Machine-learning estimates for known or invented materials (not calculations):

According to ML-r2SCAN, Cs₆Au₅Br (space group C2/m) has a predicted E_g of 2.64 eV. According to ML-r2SCAN+U, KGe₂V₃O₉ (space group P6₃/mmc) has a predicted E_g of 1.44 eV. At the ML-r2SCAN level, HfZr₉In₂ (space group Pmmm) shows a predicted E_g of 0.00 eV. At the ML-PBEsol level, HgAs₂S₄ (space group P2₁/c) shows a predicted E_g of 1.40 eV.